Al0.1875In0.8125As/Al0.5In0.5As heterojunction, (001) orientation, at the in-plane lattice constant of AlAs0.25Sb0.75 | ML-HSE06+SOC (remark: this method failed a lab check) | valence band offset of the first layer with respect to the second layer: 0.07 eV
AgIn2AsTe2 (space group I-4m2, No. 119) | ML-r2SCAN meta-GGA | electron band mass: 0.050 m_0
Te0.9Ta0.05Ga0.05 glass | ML-r2SCAN+D3 (remark: a learned potential made the glass) | E_form: 0.02 eV atom⁻¹
NaMgBi (space group P-62m, No. 189) | ML-r2SCAN+rVV10 | compression modulus: 31.7 GPa
AcCl3 (space group P63/m), S on Cl's site | ML-HSE06 hybrid DFT (remark: further charges may be stable) | charge-state transition level (1+/0) referenced to the VBM: 1.93 eV
(001)-oriented CsAgIn3 surface (space group I4mm, No. 107) | ML-RPBE | OH adsorption energy using the revised PBE functional of Hammer, Hansen and Nørskov: -0.59 eV
LiBa2CeSe5 (space group C2/m, No. 12) | ML-r2SCAN+rVV10 | electron band mass: 13.1 m_0
HgVO3F (space group P2_1/m, No. 11) | ML-r2SCAN meta-GGA (remark: without LO-TO splitting) | maximum zone-center phonon frequency (no LO-TO splitting): 952 cm-1
AgZn2SbS4 (space group I-42m, No. 121) | ML-r2SCAN meta-GGA | direction-averaged coefficient of linear thermal expansion (CLTE) at 300 K: 7.6 ppm/°C
Mn2WO5 (space group P-1, No. 2) | ML-r2SCAN+U (remark: without LO-TO splitting) | maximum zone-center phonon frequency (no LO-TO splitting): 886 cm-1
CdTc on a-ZrO2, with 7 interfacial O atoms per nm² | ML-r2SCAN meta-GGA (remark: a learned potential made the glass) | unrelaxed W_sep: 2.53 J/m²
Mn2(TeO3)Br2 (space group Pccn, No. 56), diffusion of interstitial Mn, ion charge: 2, path: the easiest | ML-r2SCAN+rVV10 on a learned potential's paths | migration energy: 1.19 eV
CaSi2GePt (space group I4mm, No. 107) | ML-r2SCAN meta-GGA | modulus of elasticity in shear: 42.5 GPa
(110)-oriented Cd6Sb2S8O surface (space group Pccn, No. 56), from the bulk band edges | ML-HSE06 hybrid DFT | IP: 6.39 eV
interface between TiN (001) and LaOBr (001) | ML-r2SCAN+rVV10 with HSE06 band edges | ΦBn: 0.48 eV
trirutile zinc antimonate, Li in an interstitial position | ML-DD-RSH-CAM (remark: further charges may be stable) | charge-state transition level (1+/0) referenced to the VBM: 4.08 eV
largely disordered Sc on a-Al2O3 | ML-r2SCAN meta-GGA (remark: a learned potential made the glass; this method failed a lab check) | Φm,eff: 3.33 eV
Ba2Cu3Al (space group Pmm2, No. 25) | ML-r2SCAN meta-GGA | compression modulus: 37.7 GPa
I4/mmm In (101) on top of R3m CsGeI3 (11-20), coincidence cell 2 | ML-r2SCAN+rVV10 (remark: this method failed a lab check) | work per unit area to separate the interface into two free surfaces: 0.23 J/m²
Ra3MgTa2O9 (space group P-3m1, No. 164) | ML-r2SCAN meta-GGA | mh: 2.30 m_0
P-6m2 InSe (0001) on top of Cmc2_1 Zn2PN3 (100) | ML-r2SCAN+rVV10 (remark: this method failed a lab check) | work per unit area to separate the interface into two free surfaces: 0.37 J/m²
interface between a-La0.9Ti0.1O0.94N0.4 and GaN | ML-r2SCAN with hybrid band edges (remark: a learned potential made the glass; this method failed a lab check) | conduction band offset of the insulator with respect to the semiconductor: 0.79 eV
(100)-oriented HgInAsSe surface (space group P-4m2, No. 115) | ML-r2SCAN meta-GGA | electron work function: 4.90 eV
(100)-oriented Hf2Ti4Bi3C3 surface (space group Pc, No. 7) | ML-r2SCAN meta-GGA | oxygen adsorption energy calculated with the r²SCAN functional: -1.89 eV